Machine-learning estimates (not simulated directly).

ML-DFT (r2SCAN) gives IrY on amorphous ZrO2 (remark: a learned potential made the glass) a work of separation W_sep without relaxation of 3.6 J m⁻². ML-DFT (r2SCAN) predicts that Ag₂SnTeO₆ (C222₁) (at 300 K) has a κ_lat without phonon-isotope scattering of 1.4 W/mK. ML-r2SCAN+rVV10 with HSE06 band edges predicts that a gallium(010)/diamond-structured carbon(110) stack has an n-type barrier height of 4.1 eV. an ML model of the study of adsorption in HSE06+D4 (starting from r2SCAN's structures) gives the FeCuZn₂ (112) surface (P-4m2) an adsorption energy of hydrogen from HSE06 with the D4 dispersion correction of -0.6 eV. ML-HSEsol gives Hg₃PuGa₂S₂Br₆ (P-1) a static dielectric constant κ of 9. ML-DFT (r2SCAN) predicts that Ca₂PdSb₃Al₄ (P-4m2) has an E_form of -0.5 eV per atom. ML-r2SCAN+rVV10 gives a magnesium(10-10) contact to 1L platinum ditelluride an ideal work of separation (unrelaxed) of 0.8 J m⁻². ML-r2SCAN+rVV10 predicts that a film of cubic thorium monophosphide (100) on cubic cobalt(110) (remark: this method failed a lab check) has an ideal work of separation of 2.8 J m⁻². ML-DFT (r2SCAN) predicts that the RbHf₅N₆ (11-20) surface (P-6m2) has a surface energy γ of 1.5 J m⁻². ML-DFT (r2SCAN) predicts that the (01-18) surface of CuZr4P3 (R-3m) has a work function of 3.8 eV. ML-hybrid DFT (HSE06) predicts that CrThVO₆ (P4₂nm) has a predicted band gap of 2.3 eV. ML-DFT (r2SCAN) gives YIrSe (P4/nmm) a bulk modulus B of 112 GPa. ML-DFT (r2SCAN) predicts that Rh in Cu at 900 K has a ΔG_seg (bulk → GB) of -0.1 eV. ML-DFT (r2SCAN) predicts that Hf15WC16 (P63/mmc) has a bulk modulus B of 258 GPa. ML-DFT (r2SCAN) gives CsKPrH₇ (P1) a m_h* of 2.1 m₀. ML-r2SCAN+rVV10 gives Zn₆Ga₇P₃Se₂S₈ (P1) (temperature: 300) an isotopically pure average lattice thermal conductivity at room temperature (r2SCAN, BTE) of 14 W/mK. ML-HSE06 + spin-orbit coupling gives the zinc selenide/Ga₀.₃₁₂₅Al₀.₆₈₇₅As heterojunction (substrate: AlP₀.₆₈₇₅Sb₀.₃₁₂₅(001)) (remark: this method failed a lab check) a valence band lineup (ZnSe measured from Al₀.₆₈₇₅Ga₀.₃₁₂₅As) of -0.6 eV. ML-r2SCAN+rVV10 gives the US₅O₆N₂H₂ (100) surface (C2/c) an ionisation energy of 6.2 eV. ML-hybrid DFT (HSE06) predicts that Rb₃TlTe₂O₈ (P-3m1) has a predicted band gap of 3.8 eV. ML-r2SCAN+rVV10 with HSE06 band edges gives a palladium(100) contact to 1L bismuth oxybromide (remark: this method failed a lab check) an n-type barrier height of -0.2 eV. ML-DFT (r2SCAN) gives AlSr on amorphous Al2O3 (remark: a learned potential made the glass; this method failed a lab check) a metal gate effective work function of 3.3 eV. ML-r2SCAN+rVV10 gives R-3c AlF3(11-20) on Fm-3m ScN(100) (remark: this method failed a lab check) an ideal work of separation of 0.8 J m⁻². ML-DFT (r2SCAN) predicts that K7AgSi4O12 (Pm) has an electronic dielectric constant of 2.5. ML-r2SCAN+U gives MnTe₃O₅ (C2) a CBM effective mass of 1.4 m₀.